Estimates from a network trained on simulations for real and hypothetical materials (not first-principles results)

Li3B5O8(OH)2 in P4_12_12, #92 was studied in ML-r²SCAN, where its hole effective mass equals 14.4 m_0.

lanthanum(III) telluride in P-1, #2 was studied in ML-r2SCAN+rVV10, where its shear modulus μ equals 16.1 GPa.

CdH2SCl2 in Cmc2_1, #36 was studied in ML-r2SCAN+rVV10, where its hole effective mass equals 2.76 m_0.

Gd3Y13O24 in C2 was studied in ML-HSE06, where its electronic dielectric constant equals 3.57.

Within ML-r²SCAN, amorphous SiO2/HfO2 with an oxide layer of 50% Ga and 50% Sr (remark: a learned potential made the glass; this method failed a lab check; the HfO2 is largely crystalline) is found to have a Vth shift of -0.619 V.

Within ML-r²SCAN, KAl30In3Si16Se18 in R-3m, #166 (evaluated at temperature T = 300 K) is found to have a lattice thermal conductivity without isotope scattering of 6.3 W m⁻¹ K⁻¹.

Within ML-r2SCAN+rVV10 with HSE06 band edges, monolayer HfS2 on Cu(110) (remark: this method failed a lab check) is found to have an n-type SBH of 0.27 eV.

Within an ML model of a dielectric-dependent hybrid+SOC, the interface of BiYO3 with K0.5Ag0.5NbO3, strained to KTaO3 (001) (remark: this method failed a lab check) is found to have a VBO (BiYO3 − K0.5Ag0.5NbO3) of 0.67 eV.

amorphous Ta0.6Ga0.4O2.1 on Ge was studied in ML-r2SCAN with hybrid band edges (remark: a learned potential made the glass; this method failed a lab check), where its electron injection barrier equals 1.88 eV.

Within ML-r2SCAN+rVV10, a-In0.67Zn0.18Ge0.15O1.485 (remark: a learned potential made the glass) is found to have a Young's modulus of elasticity of 101 GPa.

Within ML-r²SCAN, a-HfPOxNy (Hf:P = 78:22, O:N = 50:50) (remark: a learned potential made the glass) is found to have a static dielectric constant of 20.3.

amorphous C81B19 at 3.440 g/cm³ was studied in ML-r2SCAN+rVV10 (remark: a learned potential made the glass), where its Young's modulus of elasticity equals 723 GPa.

NaGaGe2O6 in C2/c, #15 was studied in ML-r2SCANh, where its low-frequency dielectric constant equals 9.1.

a-Sr0.56La0.36Sc0.08O1.22 was studied in ML-HSE06 (remark: a learned potential made the glass), where its estimated energy gap including band tails equals 4.15 eV.

Within ML-r²SCAN, a single copper impurity atom in manganese in P4_132, #213 is found to have a dissolution energy from the elemental solute of 0.01 eV.

Rb5Zr4F21 in P21 was studied in ML-r²SCAN, where its shear modulus μ equals 14.2 GPa.